Er in contact with 6H-SiC(0001) | ML-DFT-r2SCAN | areal energy density of the interface 0.65 J/m^2
AuCu3 in contact with CdSe(10-10) | ML-DFT-r2SCAN | areal energy density of the interface 0.87 J/m^2
Pd5In3 on GaN(10-10) | ML-DFT-r2SCAN | areal energy density of the interface 1.63 J/m^2
LaIr5 on O-terminated diamond(110) | ML-DFT-r2SCAN | areal energy density of the interface 0.36 J/m^2
VPt2 in contact with SiGe(100) | ML-DFT-r2SCAN | areal energy density of the interface -0.18 J/m^2
MoNi3 in contact with ZnS(001) | ML-DFT-r2SCAN | areal energy density of the interface 1.38 J/m^2
NiSi2 on SiGe(110) | ML-DFT-r2SCAN | areal energy density of the interface 0.92 J/m^2
Ni3Si in contact with In2AsP(001) | ML-DFT-r2SCAN | areal energy density of the interface 1.07 J/m^2
ScP in contact with InAs(100) | ML-DFT-r2SCAN | areal energy density of the interface 0.63 J/m^2
CuTe in contact with InAlAs2(110) | ML-DFT-r2SCAN | areal energy density of the interface 0.46 J/m^2
Ti3Sb on Ge(001) | ML-DFT-r2SCAN | areal energy density of the interface 0.10 J/m^2
MoPt2Si3 in contact with 4H-SiC(0001) | ML-DFT-r2SCAN | areal energy density of the interface 1.39 J/m^2
TiCu2Al in contact with Ga2AsP(110) | ML-DFT-r2SCAN | areal energy density of the interface 0.92 J/m^2
Nb2AlC on InAlAs2(001) | ML-DFT-r2SCAN | areal energy density of the interface 0.60 J/m^2
Pd2Si in contact with AlGaAs2(001) | ML-DFT-r2SCAN | areal energy density of the interface 1.00 J/m^2
LaOs2 on Ge(110) | ML-DFT-r2SCAN | areal energy density of the interface -1.04 J/m^2
TaNi2Ga in contact with O-terminated diamond(111) | ML-DFT-r2SCAN | areal energy density of the interface -4.29 J/m^2
W2B in contact with O-terminated diamond(110) | ML-DFT-r2SCAN | areal energy density of the interface -0.54 J/m^2
BaSi on GaN(0001) | ML-DFT-r2SCAN | areal energy density of the interface 1.14 J/m^2
ScNi2Ga in contact with AlGaN2(10-10) | ML-DFT-r2SCAN | areal energy density of the interface 0.29 J/m^2
Ti2Cu3 in contact with Ge(100) | ML-DFT-r2SCAN | areal energy density of the interface -0.27 J/m^2
Ti2N on CdSe(0001) | ML-DFT-r2SCAN | areal energy density of the interface 0.19 J/m^2
NbTe2 in contact with Si(111) | ML-DFT-r2SCAN | areal energy density of the interface 0.71 J/m^2
VNi3 in contact with AlN(000-1) | ML-DFT-r2SCAN | areal energy density of the interface 2.56 J/m^2